Output of a DFT surrogate for materials that may not exist:

Tc2HfVO6 (Pm) was studied in ML-r2SCAN+U, where its elastic tensor component C$_{44}$ equals 81.0 GPa.

C$_{22}$H$_{38}$N$_{2}$O$_{6}$S$_{2}$ (P$\bar{1}$, no. 2) was studied in ML-r2SCAN+rVV10, where its predicted E$_{g}$^dir equals 4.16 eV.

Within ML-r2SCAN+rVV10, Tm(0001) [P6$_{3}$/mmc] on top of WSi$_{2}$(110) [I4/mmm] is found to have a contact potential difference (CPD) of -0.86 eV.

Within ML-r2SCAN, RbGaAs$_{2}$O$_{7}$ (P$\bar{1}$, no. 2) is found to have a highest phonon frequency ω$_{max}$ of 982 cm⁻¹.

Within ML-r2SCAN+rVV10, TcN$_{4}$H$_{6}$S$_{4}$ (C2/m, no. 12) is found to have an elastic tensor component C$_{13}$ of 13 GPa.

SrNaGa2O2 (P4mm) was studied in ML-r2SCAN, where its transverse wave speed c$_{T}$ equals 2.70 km s⁻¹.

Within ML-r2SCAN+rVV10, BaCuBi (P63/mmc) is found to have a vibrational contribution to the free energy at 100 K of 7.1 meV atom⁻¹.

Ca$_{3}$InGa$_{3}$ (C2/m, no. 12) was studied in ML-r2SCAN, where its maximum plasma frequency equals 3.64 eV.

Am5Tl5Cu3Ni2O15 (Cmcm) was studied in ML-r2SCAN, where its degree of spin polarisation at the Fermi energy equals 100 %.

Within ML-r2SCAN with HSE06 band edges, Fe on Li's site in LiFeSi2O6 (C2/c) (in the growth that favours it most) (remark: further charges may be stable) is found to have a defect formation energy at the valence band maximum (q = +2) of -4.17 eV.

YZr4Al8RhW3 (I-42m) was studied in ML-r2SCAN, where its elastic tensor component C$_{11}$ equals 234 GPa.

Au on Y's site in YAu2S2 (I41/amd) (in the growth that favours it most) was studied in ML-r2SCAN+rVV10 with HSE06 band edges (remark: further charges may be stable), where its defect formation energy at the valence band maximum (q = +1) equals 1.58 eV.